Machine-learning estimates, not calculations

At the ML-HSE06 level, one Li atom in an interstitial position adjacent to a single As atom replacing Hf in HfZrO4 (Pc) (an ordered alloy) shows a reaction energy gain for As_Hf(-1) + Li_i(+1) → As_Hf–Li_i(0) of 0.63 eV. According to surrogate HSE06, S on O's site next to Ti on Sn's site in cassiterite (SnO2) has a neutral complex dissociation energy of 0.15 eV.